ML estimates.

monolayer Bi2Te3 on ZrC(100) was studied in ML-r²SCAN+rVV10 with HSE06 band edges (remark: this method failed a lab check), where its electron barrier equals -0.75 eV.
Ba2LaF7 (Cm) (at 300 K) was studied in ML-DFT-r2SCAN, where its isotopically pure lattice thermal conductivity equals 1.46 W/(m K).
Within ML-DFT-r2SCAN, rhombohedral GaPF<sub>6</sub> (R-3, no. 148) is found to have an estimated band gap of 5.59 eV.
A (1 0 2) slab of monoclinic HfMg<sub>18</sub>Sb<sub>6</sub>Pd<sub>9</sub> (C2, no. 5) was studied in ML-DFT-r2SCAN, where its work function equals 3.79 eV.
Within ML-r²SCAN+rVV10 with HSE06 band edges, the interface between TiN (001) and BiOCl (001) (matlockite structure) is found to have an electron barrier of -0.43 eV.
A (2 1 1) slab of tetragonal Rh<sub>4</sub>ScB<sub>4</sub> (P4<sub>2</sub>/nmc, no. 137) was studied in ML-DFT-r2SCAN, where its work function equals 4.60 eV.
cubic ZnCuPtRh (F-43m, no. 216) was studied in ML-DFT-r2SCAN, where its energy of formation equals -0.28 eV/atom.
Within ML-DFT-r2SCAN, monoclinic ZnTi<sub>8</sub>C<sub>4</sub> (C2/m, no. 12) is found to have an estimated band gap of 0.00 eV.
tetragonal Co<sub>2</sub>BaGe<sub>2</sub> (I4/mmm, no. 139) was studied in ML-DFT (LDA), where its shear modulus equals 47.0 GPa.
The (11-1) surface of In2ZrS5 (P-1) was studied in ML-r²SCAN+rVV10, where its ionization energy equals 6.49 eV.
Within ML-DFT-HSE06, a tellurium-on-zinc antisite defect in orthorhombic ordered Zn<sub>0.5</sub>Cd<sub>0.5</sub>Te (Pmn2<sub>1</sub>, no. 31) (remark: further charges may be stable) is found to have a transition level above valence band (+1/0) of 0.31 eV.
Within ML-r²SCAN+rVV10, monoclinic Sr<sub>8</sub>SbP<sub>4</sub> (C2/m, no. 12) is found to have a plasma frequency of 0.72 eV.
Within ML-RPBE, the (101) surface of MnNi (P4/mmm) is found to have an adsorption energy of H by RPBE of -0.54 eV.
Within ML-r²SCAN+rVV10, the interface between Zr (0001) and W<sub>2</sub>C (111) (ζ-Fe2N structure) (remark: this method failed a lab check) is found to have a work of separation of 4.43 J/m².
Within ML-DFT-r2SCAN, hexagonal BeMg<sub>2</sub>O<sub>3</sub> (P6<sub>1</sub>, no. 169) is found to have a static permittivity of 6.7.
tetragonal Sr<sub>5</sub>YRh<sub>4</sub> (P4/mmm, no. 123) was studied in ML-DFT-r2SCAN, where its estimated band gap equals 0.00 eV.